At the ML-r²SCAN with HSE06's shift level, glassy (Al2O3)0.596(B2O3)0.239(ZnO)0.165 (remark: a learned potential made the glass; this method failed a lab check) shows an estimated Eg (Tauc) of 5.40 eV.
At the ML-r²SCAN with HSE06's shift level, glassy Hf0.9Y0.1O0.78N0.78 (remark: a learned potential made the glass; this method failed a lab check) shows an estimated Eg (Tauc) of 3.21 eV.
At the ML-r²SCAN with HSE06's shift level, amorphous Si85Hf15 oxide (remark: a learned potential made the glass; this method failed a lab check) shows an estimated Eg (Tauc) of 6.54 eV.
According to ML-r²SCAN with HSE06's shift, glassy Fe15Ge64Se21 (at.%) (remark: a learned potential made the glass; this method failed a lab check) has an estimated Eg (Tauc) of 0.81 eV.
According to ML-r²SCAN with HSE06's shift, glassy (SiO2)0.734(Y2O3)0.228(La2O3)0.038 (remark: a learned potential made the glass; this method failed a lab check) has an estimated Eg (Tauc) of 6.43 eV.
According to ML-r²SCAN with HSE06's shift, glassy (Nb2O5)0.639(TiO2)0.361 (remark: a learned potential made the glass; this method failed a lab check) has an estimated Eg (Tauc) of 4.12 eV.
According to ML-r²SCAN with HSE06's shift, glassy Ba52Mg16Ge23S9 (at.%) (remark: a learned potential made the glass; this method failed a lab check) has an estimated Eg (Tauc) of 1.70 eV.
According to ML-r²SCAN with HSE06's shift, glassy Ga0.53Mg0.47O0.686N0.386 (remark: a learned potential made the glass; this method failed a lab check) has an estimated Eg (Tauc) of 2.84 eV.
According to ML-r²SCAN with HSE06's shift, glassy Si0.55Sr0.33Hf0.12O0.484N0.79 (remark: a learned potential made the glass; this method failed a lab check) has an estimated Eg (Tauc) of 3.90 eV.
At the ML-r²SCAN with HSE06's shift level, glassy Zn0.54Sr0.24La0.22O0.651N0.306 (remark: a learned potential made the glass; this method failed a lab check) shows an estimated Eg (Tauc) of 2.55 eV.
At the ML-r²SCAN with HSE06's shift level, amorphous Hf47Al36Zr17 oxide (remark: a learned potential made the glass; this method failed a lab check) shows an estimated Eg (Tauc) of 5.47 eV.
According to ML-r²SCAN with HSE06's shift, glassy Ga6Ge16Te78 (at.%) (remark: a learned potential made the glass; this method failed a lab check) has an estimated Eg (Tauc) of 0.61 eV.
According to ML-r²SCAN with HSE06's shift, amorphous Hf13Te42Se31S14 (remark: a learned potential made the glass; this method failed a lab check) has an estimated Eg (Tauc) of 0.88 eV.
At the ML-r²SCAN with HSE06's shift level, amorphous Ca35Al35B30 oxide (remark: a learned potential made the glass; this method failed a lab check) shows an estimated Eg (Tauc) of 6.06 eV.
According to ML-r²SCAN with HSE06's shift, glassy Sb12Te77Se11 (at.%) (remark: a learned potential made the glass; this method failed a lab check) has an estimated Eg (Tauc) of 0.52 eV.
At the ML-r²SCAN with HSE06's shift level, glassy (SiO2)0.758(ZrO2)0.189(B2O3)0.053 (remark: a learned potential made the glass; this method failed a lab check) shows an estimated Eg (Tauc) of 6.06 eV.
According to ML-r²SCAN with HSE06's shift, glassy In42As21Se37 (at.%) (remark: a learned potential made the glass; this method failed a lab check) has an estimated Eg (Tauc) of 0.73 eV.
At the ML-r²SCAN with HSE06's shift level, glassy Ba17Te83 (at.%) (remark: a learned potential made the glass; this method failed a lab check) shows an estimated Eg (Tauc) of 0.90 eV.
According to ML-r²SCAN with HSE06's shift, glassy Ge9Te45Se46 (at.%) (remark: a learned potential made the glass; this method failed a lab check) has an estimated Eg (Tauc) of 0.83 eV.
According to ML-r²SCAN with HSE06's shift, amorphous B40Ta39Ge21 oxide (remark: a learned potential made the glass; this method failed a lab check) has an estimated Eg (Tauc) of 5.08 eV.
According to ML-r²SCAN with HSE06's shift, glassy Hf0.54Zr0.34Si0.12O0.898N0.735 (remark: a learned potential made the glass; this method failed a lab check) has an estimated Eg (Tauc) of 3.33 eV.
At the ML-r²SCAN with HSE06's shift level, amorphous Y70B20Ga10 oxide (remark: a learned potential made the glass; this method failed a lab check) shows an estimated Eg (Tauc) of 5.43 eV.
At the ML-r²SCAN with HSE06's shift level, glassy Al0.64B0.36O0.409N0.727 (remark: a learned potential made the glass; this method failed a lab check) shows an estimated Eg (Tauc) of 4.52 eV.
According to ML-r²SCAN with HSE06's shift, glassy (SiO2)0.47(HfO2)0.38(ZrO2)0.15 (remark: a learned potential made the glass; this method failed a lab check) has an estimated Eg (Tauc) of 5.72 eV.